Surrogate-model predictions

crystalline InGaZnO4, with Ga and Zn ordered in rows, Ga occupying one Zn site and the Nb_Zn substitutional defect side by side
functional: ML-HSE06
binding energy of the +3 complex: -0.61 eV

α-quartz SiO2 (P3221), Ga-on-O substitution next to a single Mg atom replacing Si
functional: estimated HSE06
remark: shallow levels aren't counted
transition level for +2/+1 relative to the VBM: 1.99 eV

bixbyite In2O3, 1NN complex of an interstitial Li atom with substitutional Ca on the In site
functional: ML-estimated HSE06
binding energy (positive if they attract) (Ca_In(0) + Li_i(+1) → Ca_In–Li_i(+1)): 0.27 eV

silicon, Au at a Si site next to interstitial Cl
functional: surrogate HSE06
binding energy (positive if they attract) (Fermi level at mid-gap): 1.14 eV

β-Ga2O3, interstitial I atoms in charge state +1
functional: ML-predicted r2SCAN
migration energy: 0.3 eV

zinc-blende CdTe, complex of aluminum at a cadmium site and gallium substituting for cadmium
functional: ML-estimated HSE06
binding energy (positive if they attract) (Al_Cd(+1) + Ga_Cd(+1) → Al_Cd–Ga_Cd(+2)): -0.2 eV

C, Cr_int carrying total charge +1, diamond-cubic
functional: ML-r2SCAN
rate-limiting migration barrier: 2.01 eV

theta-Al2O3, P occupying one O site immediately neighbouring one K atom in an interstitial position
functional: surrogate HSE06
fixed-charge binding energy (q = 0): 0.93 eV

zinc-blende ZnTe, As substituting for Te adjacent to one O atom in an interstitial position
functional: ML-predicted HSE06
remark: shallow levels aren't counted
transition level above valence band (+1/0): 0.16 eV

zircon (ZrSiO4), substitutional tin on the silicon sublattice beside chlorine in place of one oxygen atom
functional: surrogate HSE06
remark: shallow levels aren't counted
thermodynamic +1/-1 level above the valence band: 5.02 eV

bulk 2H-WSe2, nearest-neighbor pair of a Zr_W substitution and an Al atom occupying a W site
functional: ML-HSE06
remark: shallow levels aren't counted
charge transition level (-1/-2) below the conduction band minimum: 0.91 eV

monoclinic ZrO2 (P21/c), Cl occupying one O site adjacent to substitutional K on the Zr site
functional: estimated HSE06
remark: shallow levels aren't counted
+2/0 thermodynamic level (from VBM): 0.89 eV

anatase TiO2 (I41/amd), nearest-neighbour configuration of a single P atom replacing Ti and the Y_Ti substitutional defect
functional: ML-estimated HSE06
remark: shallow levels aren't counted
transition level above valence band (+1/0): 0.97 eV

CuAu-I ordered InGaAs2 (P-4m2), Hf on Ga's site next to Sn on Ga's site, an ordered alloy
functional: ML-predicted HSE06
energy released by the reaction Hf_Ga(+1) + Sn_Ga(+1) → Hf_Ga–Sn_Ga(+2): -0.26 eV

ZB GaAs, Mn at a site normally held by Ga next to I occupying one As site
functional: ML-HSE06
binding energy of the complex formed via I_As(+2) + Mn_Ga(-1) → I_As–Mn_Ga(+1): 1 eV

4H-SiC, Cr at an interstitial site neighboring a vanadium atom occupying a Si lattice site
functional: ML-predicted DFT-HSE06
remark: shallow levels aren't counted
charge-state transition level (3+/2+) referenced to the VBM: 0.05 eV

wurtzite GaN, Fe_i interstitial beside P at a N site
functional: surrogate HSE06
remark: shallow levels aren't counted
energy of the +2/+1 transition below the conduction band bottom: 2.06 eV

ceria (CeO2), Mn_Ce-N_O pair
functional: ML-predicted HSE06
binding energy for Mn_Ce(0) + N_O(-1) → Mn_Ce–N_O(-1): 0.71 eV

Ge-I, complex of a single Pt atom replacing Ge and one Sb atom in place of a host Ge atom at nearest-neighbour separation
functional: ML-predicted HSE06
remark: shallow levels aren't counted
(0/-1) level measured from the valence band maximum: 0.44 eV

beta-Si3N4, Cr at an interstitial site and a vacancy on the Si sublattice side by side
functional: ML-estimated HSE06
remark: shallow levels aren't counted
+2/+1 level relative to the VBM: 0.76 eV

monoclinic HfO2, nearest-neighbor pair of a carbon interstitial and lutetium replacing a hafnium atom
functional: ML-predicted HSE06
neutral binding energy: 3.17 eV

SiGe, ordered as zinc blende (the real alloy is random), complex of an interstitial Co atom and Sn substituting for Ge at nearest-neighbour separation
functional: ML-predicted HSE06
remark: shallow levels aren't counted
transition level above valence band (+1/0): 1.05 eV

cubic Y2O3, one Ge atom in place of a host Y atom and substitutional As on the O site on neighbouring sites
functional: estimated HSE06
binding energy (Fermi level at mid-gap): 2.08 eV

bulk 2H-WS2, O-on-S substitution immediately neighbouring one F atom in an interstitial position
functional: estimated HSE06
reaction energy gain for O_S(0) + F_i(-1) → O_S–F_i(-1): 0.29 eV

cubic BN, Cu_B substitutional defect adjacent to a single Cu interstitial
functional: estimated HSE06
complex binding energy for total charge 0: 2.22 eV

Si2N2O (Cmc21), O on N's site next to interstitial K
functional: estimated HSE06
defect-pair binding energy for O_N(-1) + K_i(+1) → O_N–K_i(0): 1.92 eV

rutile GeO2 (P42/mnm), Zr at a site normally held by Ge and an extra H atom between lattice sites on neighbouring sites
functional: ML-predicted HSE06
fixed-charge binding energy for Zr_Ge(0) + H_i(+1) → Zr_Ge–H_i(+1): 0.14 eV

alpha-SnO (P4/nmm), Li_i interstitial beside a Be_i interstitial
functional: ML-predicted HSE06
pair binding energy for a Fermi level at the conduction band's bottom: -0.14 eV

BeO (P63mc), substitutional Re on the Be sublattice diffusing with a Be vacancy [-1], wurtzite
functional: estimated r2SCAN
energy barrier for diffusion (excluding formation): 2.73 eV

zircon-type HfSiO4, nearest-neighbor pair of a F_i interstitial and magnesium on the hafnium site
functional: ML-HSE06
fixed-charge binding energy (q = +1): 1.3 eV

LaAlO3, Ga_i in charge state +1, rhombohedral
functional: ML-predicted r2SCAN
migration energy: 1.28 eV

w-AlN, nearest-neighbor pair of a Sn_Al substitution and I at a N site
functional: ML-estimated HSE06
binding energy when E_F lies at the conduction band's bottom: 1.06 eV